Estimates, from a fitted model

# ML-estimated tensile modulus [gigapascals]; ML-estimated total thermal conductivity [W/(cm K)]; ML-estimated coefficient of linear thermal expansion [10⁻⁶/K]
VCuCo: 198 0.282 11
RbZr2BiO6: 156 0.0173 6.7
AlGaMo: 249 0.076 10
HfTiP: 242 0.203 9
Ti3V2C3N2: 450 0.237 8
Ti0.7Zr0.3B2 (P6/mmm, hexagonal): 556 0.98 6.6
Ba0.42Ni4Sb3.9Sn8.1: 104 0.255 14
TiB0.0196C0.9604: 464 0.433 8